Compound; Method; Remark; Work of adhesion Wad for rigid separation [J/m²]
crystalline HfTaN2 on amorphous SiO2; ML-DFT (r2SCAN); a learned potential made the glass; 0.6